Machine-learning estimates, not calculations

Q: What does surrogate r²SCAN+rVV10 give for rhombohedral Ba<sub>3</sub>W<sub>2</sub>O<sub>9</sub>(11-20) on orthorhombic BeSiN<sub>2</sub>(100)?
A: The work per unit area to separate the interface into two free surfaces is 1.8 J/m^2.

Q: What does surrogate r²SCAN+rVV10 give for cubic BaSe(100) on rhombohedral NaScO<sub>2</sub>(10-14)?
A: The work per unit area to separate the interface into two free surfaces is 0.43 J/m^2.

Task: estimate the surrogate r²SCAN+rVV10 result for hcp Lu(10-11) on monoclinic TaSe<sub>3</sub>(001).
Answer: work per unit area to separate the interface into two free surfaces 2.83 J/m^2

Q: What does surrogate r²SCAN+rVV10 give for monoclinic NbAs<sub>2</sub>(001) on D022 NbGa<sub>3</sub>(101)?
A: The work per unit area to separate the interface into two free surfaces is 2.59 J/m^2.

Task: estimate the surrogate r²SCAN+rVV10 result for hcp Os(10-10) on cubic MgS(100) (remark: this method failed a lab check: work of separation).
Answer: work per unit area to separate the interface into two free surfaces 1.38 J/m^2

Q: What does surrogate r²SCAN+rVV10 give for cubic ScAs(100) on fluorite-type NiSi<sub>2</sub>(110)?
A: The work per unit area to separate the interface into two free surfaces is 1.21 J/m^2.

Task: estimate the surrogate r²SCAN+rVV10 result for Fd-3m ScNi2(100) on Fd-3m Ge(111) (remark: this method failed a lab check: work of separation).
Answer: work per unit area to separate the interface into two free surfaces 2.91 J/m^2

Q: What does surrogate r²SCAN+rVV10 give for tetragonal MoSi<sub>2</sub>(101) on rock-salt InTe(111)?
A: The work per unit area to separate the interface into two free surfaces is 1.37 J/m^2.

Q: What does surrogate r²SCAN+rVV10 give for I4/mmm Pa(110) on Pmc21 AlInN2(010) [wurtzite (10-10)] (remark: this method failed a lab check: work of separation)?
A: The work per unit area to separate the interface into two free surfaces is 3.96 J/m^2.

Task: estimate the surrogate r²SCAN+rVV10 result for Fm-3m Co2FeAl(111) on I4/mmm VNi3(001).
Answer: work per unit area to separate the interface into two free surfaces 5.33 J/m^2

Q: What does surrogate r²SCAN+rVV10 give for cubic YSb(100) on rhombohedral Y<sub>2</sub>C(0001)?
A: The work per unit area to separate the interface into two free surfaces is 1.7 J/m^2.

Q: What does surrogate r²SCAN+rVV10 give for cubic Laves phase HfMo<sub>2</sub>(110) on monoclinic Y<sub>2</sub>MoO<sub>6</sub>(010) (remark: this method failed a lab check: work of separation)?
A: The work per unit area to separate the interface into two free surfaces is 3.09 J/m^2.

Q: What does surrogate r²SCAN+rVV10 give for cubic ScAl<sub>3</sub>(110) on monoclinic NbSe<sub>3</sub>(001)?
A: The work per unit area to separate the interface into two free surfaces is 1.67 J/m^2.

Task: estimate the surrogate r²SCAN+rVV10 result for cubic ThN(100) on SiO<sub>2</sub>(001) [I-42d] (remark: this method failed a lab check: work of separation).
Answer: work per unit area to separate the interface into two free surfaces 2.23 J/m^2

Q: What does surrogate r²SCAN+rVV10 give for tetragonal TiAlN<sub>2</sub>(110) [rock salt (100)] on tetragonal ZrSiSe(001)?
A: The work per unit area to separate the interface into two free surfaces is 0.84 J/m^2.

Q: What does surrogate r²SCAN+rVV10 give for a rhombohedral CaSnO3(0001)/hexagonal BaNiO3(10-10) stack?
A: The work per unit area to separate the interface into two free surfaces is 1.34 J/m^2.